{"compound": "Al6FeCo6Ir9 intermetallic", "space_group": "I4_1/amd, No. 141", "method": "ML-r2SCAN meta-GGA", "incompressibility [GPa]": 246}
{"compound": "Zr2Bi2Te2PbSe8S2", "space_group": "R-3m, No. 166", "method": "ML-r2SCAN+rVV10", "effective mass of a hole (m*h) [m_0]": 0.55}
{"compound": "MnFe4Ge3 (manganese iron germanide)", "space_group": "Amm2, No. 38", "system": "(100) surface", "method": "ML-r2SCAN meta-GGA", "COOH adsorption energy (r2SCAN) [eV]": -1.14}
{"compound": "NaLiSnTe2 (sodium lithium tin telluride)", "space_group": "Pnma, No. 62", "system": "Be interstitial defect (Be_i)", "method": "an ML model of the study of a defect (r2SCAN+rVV10, against HSE06's band edges)", "remark": "further charges may be stable", "ΔHf of the defect at EF = E_VBM + Eg/2 in its most favorable growth limit [eV]": 2.11}